Estimates, from a fitted model

Columns: ML-estimated thermal conductivity k [W m⁻¹ K⁻¹]; ML-estimated average atomic volume [Å³ per atom]; ML-estimated Young's modulus E [GPa]
P4/nmm BClS = 4.5 23 15.9
Cs0.6Rb0.4Br = 0.8 41 18.2
Sb3SiSn2 = 18 27 66
Sc0.01Y0.99PO4 = 10 11.9 165
YGe2Ir = 10 18.7 127
TiKS2 = 2.0 21 87
K2Hg7P8Br6 = 0.71 27 35.1
PrSeCl = 1.4 25 79
YPdP = 3.1 18.0 148
CeB2Nb2 = 25 15.2 229
Eu2K3In3Rh12O27 = 4.4 11.9 149
PrNi2As2 = 15 16.4 140
V0.97Cr0.03Te = 3.7 21 89
F-43m CuN = 22 11.2 74
TiFeSb = 12 17.6 147
Zr2CuO5 = 4.3 11.5 186
TiInBiS5 = 0.9 22 57
I-43d Ti3Sb4Ni3 = 4.5 17.1 171
I3N = 1.1 37 13.7
CsKS = 0.9 36 21.2
GeNb4Te4 = 1.2 25 83
Mn2Mo3P6O28 = 3.2 13.1 88
CsTl5Se3 = 0.35 33 22.4
NbSiTe3 = 1.4 27 55